None of the values below was calculated or measured; each is a machine-learned estimate of what the named method would yield. Some random noise has been added.

For a vacancy whose nearest neighbours include one Sn and two Ga in diamond-cubic Ge (Fd-3m), the ML-HSE06 total binding energy (fully separated minus clustered, neutral charge states throughout) is about 1.8 eV.
The short answer is that the ML-r²SCAN segregation energy (dopant energy at the best interface site minus that inside the semiconductor) for carbon on a host lattice site sitting between the GdSi2 film and the Ge(111) surface (remark: an idealized interface) is -0.7 eV.
If you need the impurity-modified work of separation for an interface holding sulfur at a coverage of 1/3 ML between Sn(100) and CaF2(111) (remark: this method failed a lab check: a work of adhesion's change between two substrates), ML-r²SCAN+rVV10 gives about 0.25 J/m2.
System: one molybdenum atom in an interstitial position at an interface site in the LaGa2/Si(110) stack (remark: an idealized interface); functional: ML-r²SCAN; segregation energy (dopant energy at the best interface site minus that inside the semiconductor): -1.9 eV.
